Surrogate-model predictions

estimated HSE06 run on baddeleyite (ZrO2), substitutional scandium on the zirconium sublattice paired with tungsten at a zirconium site finished: reaction energy gain for Sc_Zr(0) + W_Zr(+2) → Sc_Zr–W_Zr(+2) = 0.21 eV
ML-predicted HSE06 run on monoclinic HfO2, nearest-neighbour configuration of Sc substituting for Hf and the B-on-Hf substitution finished: complex binding energy with E_F at the host's own trapped hole's level = 0.79 eV
estimated HSE06 run on 3C-GaP, single Ta atom replacing Ga as a nearest neighbour of Re at a site normally held by Ga finished: pair binding energy (Re_Ga(+1) + Ta_Ga(+2) → Re_Ga–Ta_Ga(+3)) = -0.52 eV
surrogate hybrid DFT (HSE06) run on 4H-SiC (P63mc), Ge on C's site next to vanadium (V, which isn't a vacancy) on Si's site finished: binding energy Eb for Ge_C[0] + vanadium_Si[+1] → (Ge_C-vanadium_Si)[+1] (positive if bound) = 0.78 eV
estimated HSE06 run on 2H-MoS2 (P63/mmc), Al on Mo's site next to interstitial N finished: energy lowering upon pairing, Al_Mo(-2) + N_i(0) → Al_Mo–N_i(-2) = 1.46 eV
ML-predicted HSE06 run on wurtzite ZnO, nearest-neighbor pair of Cd on the Zn site and substitutional Be on the Zn sublattice finished: binding energy (positive if they attract) (between neutral defects) = 0.13 eV
surrogate HSE06 run on Hf0.5Zr0.5O2 in hafnia's polar orthorhombic form, with Hf and Zr in alternate (001) planes, Al_Zr-Li_Hf pair finished: binding energy of the -2 complex = 0.71 eV
ML-predicted HSE06 run on hexagonal GaN, vacancy of Ga next to a vacancy of Ga finished: binding energy (positive if they attract) (v_Ga(-1) + v_Ga(-1) → v_Ga–v_Ga(-2)) = 0.76 eV